Approximate values from a learned model for materials that may not exist (not simulated directly).

[ML-DFT (r2SCAN)] AcAg₅Se₄ in Cmc2₁, orthorhombic: ion-clamped dielectric constant (r²SCAN) = 9.0
[ML-HSE06, on the structure from r2SCAN+U] AsFe₂NbO₈ in Pbcm, orthorhombic: optical permittivity ε_opt = 5.25
[ML-DFT (r2SCAN)] BaOSe₂ in P4̄2₁m, tetragonal: ion-clamped dielectric constant (r²SCAN) = 5.38
[ML-hybrid DFT (HSE06)] As₂Be₄S in P3m1, trigonal: optical permittivity ε_opt = 8.5
[ML-r2SCANh] Ag₇HgNb₇O₂₄Zr in R3, rhombohedral: optical permittivity ε_opt = 5.61
[ML-r2SCAN and r2SCAN+rVV10] KPrSnTe₃ in P2₁, monoclinic: optical permittivity ε_opt = 8.7
[ML-hybrid DFT (HSE06)] LaAgSe2 in Pmn21: optical permittivity ε_opt = 7.36
[ML-hybrid DFT (HSE06)] AlNi₂O₆Sb in R3, rhombohedral: optical permittivity ε_opt = 3.98
[ML-hybrid DFT (HSE06)] CdCl₃K in Pnma, orthorhombic: optical permittivity ε_opt = 2.93
[ML-hybrid DFT (HSE06)] CeF₆NaNi in P1, triclinic: optical permittivity ε_opt = 2.24
[ML-r2SCAN+U and PBEsol+U] FeMgN₃Ni₂O₁₂ in Imma, orthorhombic: optical permittivity ε_opt = 3.80
[ML-r2SCAN+U and HSE06] MgV3O7 in Cm: optical permittivity ε_opt = 4.20
[ML-DFT (r2SCAN)] Ga4GeSb2Se in I-42m: ion-clamped dielectric constant (r²SCAN) = 14.5
[ML-DFT (r2SCAN)] Ca₂O₂₄Si₉Sr₄ in Ccce, orthorhombic: ion-clamped dielectric constant (r²SCAN) = 2.61
[ML-DFT (r2SCAN)] Sr3(TaO4)2 in Ama2: optical permittivity ε_opt = 3.63
[ML-DFT (r2SCAN)] CuIn₂NaTe₄ in I4̄, tetragonal: ion-clamped dielectric constant (r²SCAN) = 8.7
[ML-hybrid DFT (HSE06)] ZrSc9B3W3O28 in P1: optical permittivity ε_opt = 4.37
[ML-hybrid DFT (HSE06)] AcCrLaN₄ in P2₁/m, monoclinic: optical permittivity ε_opt = 6.18
[ML-DFT (r2SCAN)] Na3Ca(CO3)(PO4) in P21/m: optical permittivity ε_opt = 2.38
[ML-hybrid DFT (HSE06)] Cd₃F₁₈NbTi₂ in P2₁/m, monoclinic: optical permittivity ε_opt = 2.38
[ML-HSE06, on the structure from r2SCAN+U] CoCu₈O₆ in P6₃cm, hexagonal: optical permittivity ε_opt = 5.77
[ML-DFT (r2SCAN)] Ca₂InS₅Sb in Pnma, orthorhombic: ion-clamped dielectric constant (r²SCAN) = 7.12
[ML-hybrid DFT (HSE06)] F₃InK in C2/m, monoclinic: optical permittivity ε_opt = 2.42
[ML-hybrid DFT (HSE06)] CaCeN₂ in I4₁/amd, tetragonal: optical permittivity ε_opt = 7.49
[ML-hybrid DFT (HSE06)] KLaS₃Tl₂ in P2₁/m, monoclinic: optical permittivity ε_opt = 5.67
[ML-r2SCAN+U and HSE06] Ba₃Fe₂O₉Y in P3m1, trigonal: optical permittivity ε_opt = 5.61
[ML-hybrid DFT (HSE06)] Au₇F₄₈NaSr₈ in C2/m, monoclinic: optical permittivity ε_opt = 2.58
[ML-hybrid DFT (HSE06)] CaO₆TeZr in P3̄1c, trigonal: optical permittivity ε_opt = 3.37
[ML-HSE06, on the structure from r2SCAN+U] GaO₄V in C2/m, monoclinic: optical permittivity ε_opt = 4.69
[ML-DFT (r2SCAN)] AgLa₅Te₈ in P1̄, triclinic: ion-clamped dielectric constant (r²SCAN) = 9.2
[ML-DFT (r2SCAN)] BiO₂Rb in C2/c, monoclinic: optical permittivity ε_opt = 3.72
[ML-r2SCAN and r2SCAN+rVV10] Cd₅OSe₄ in R3m, rhombohedral: optical permittivity ε_opt = 6.73